Neural-network predictions for materials that may not exist

a-SiO2/(Sc,Nb)Ox/a-HfO2 (Sc:Nb = 75:25 in the interlayer) was studied in ML-r2SCAN (remark: a learned potential made the glass; this method failed a lab check; the HfO2 is largely crystalline), where its ΔVT equals -0.095 V.
Within ML-r2SCAN, a-SiO2/(Pr,Ti)Ox/a-HfO2 (Pr:Ti = 75:25 in the interlayer) (remark: a learned potential made the glass; this method failed a lab check; the HfO2 is largely crystalline) is found to have a ΔVT of -0.460 V.